Task: estimate the ML-r²SCAN+rVV10 with HSE06 band edges result for P21/m HfS3(001) on Pm-3m BaSnO3(100).
Answer: valence offset (film less substrate) -0.37 eV

Task: estimate the ML-r²SCAN+rVV10 with HSE06 band edges result for Pnma GeSe(001) on Ia-3 Gd2O3(110) (remark: 4f levels left out).
Answer: valence offset (film less substrate) 2.95 eV

Task: estimate the ML-r²SCAN+rVV10 with HSE06 band edges result for a film of BaCO₃(001) on WSe₂(0001).
Answer: valence offset (film less substrate) -0.67 eV

Q: What does ML-r²SCAN+rVV10 with HSE06 band edges give for a film of Ca₂SnO₄(111) on BaO₂(110)?
A: The valence offset (film less substrate) is -0.86 eV.

Task: estimate the ML-r²SCAN+rVV10 with HSE06 band edges result for a film of hexagonal MoTe₂(0001) on Zn₂PN₃(100).
Answer: valence offset (film less substrate) 0.54 eV

Task: estimate the ML-r²SCAN+rVV10 with HSE06 band edges result for F-43m VFeSb(110) on P42/mnm SnO2(101).
Answer: valence offset (film less substrate) 2.42 eV

Q: What does ML-r²SCAN+rVV10 with HSE06 band edges give for a film of Sb₂Te₃(0001) on CaS(100)?
A: The valence offset (film less substrate) is 0.80 eV.

Task: estimate the ML-r²SCAN+rVV10 with HSE06 band edges result for a film of cubic CdS(110) on monoclinic Ga₂O₃(100).
Answer: valence offset (film less substrate) 1.62 eV